Estimated by a model fitted to DFT

{"formula": "Pm-3m ScAl3(111)/C2/c Ta2O5(100)", "xc": "ML-predicted r²SCAN+rVV10", "remark": "this method failed a lab check: work of separation", "interfacial work of separation [J/m²]": 1.43}
{"formula": "I41/a SrWO4(001) on P63mc ZnO(11-20)", "xc": "ML-predicted r²SCAN+rVV10", "interfacial work of separation [J/m²]": 1.32}